Surrogate-model predictions

ML-HSE06 gives Y on the Hf sublattice as a nearest neighbour of S on the O sublattice in monoclinic HfO2 (remark: shallow levels aren't counted) a location of ε(+5/+3) above the valence band edge of 1.23 eV.